Fd-3m Pd13Te3(100) on R-3m Sb(0001) by ML-r²SCAN+rVV10 (remark: this method failed a lab check) -> work of separation (WoS) 1.98 J m⁻²
PbTiO₃(100) (Pm3̄m) on a ZrO₂(001) (P4₂/nmc) substrate by ML-r²SCAN+rVV10 (remark: this method failed a lab check) -> work of separation (WoS) 1.57 J m⁻²